Rough figures, taken from calculations and perturbed at random

Task: estimate the approximate HSE06 result for N on C's site next to interstitial F in 4H-SiC (space group P63mc).
Answer: binding energy of the complex for N(C) (q = +1) + F(i) (q = -1) → (N(C)–F(i)) (q = 0) (positive means attraction) 0.4 eV

Task: estimate the approximate HSE06 result for a nearest-neighbor H(i)–Va(Al) pair in sapphire (Al2O3) (remark: the host may rearrange around v_Al–H_i(-4); v_Al–H_i(-4) may not be converged; v_Al can rearrange into a lower defect).
Answer: binding energy of the complex for Va(Al) (q = -3) + H(i) (q = -1) → (Va(Al)–H(i)) (q = -4) (positive means attraction) -0.91 eV

Task: estimate the approximate HSE06 result for a nearest-neighbor P(N)–Be(Ga) pair in GaN (remark: Be_Ga–P_N can rearrange into a lower defect).
Answer: binding energy of the complex for Be(Ga) (q = 0) + P(N) (q = +1) → (Be(Ga)–P(N)) (q = +1) (positive means attraction) 2.15 eV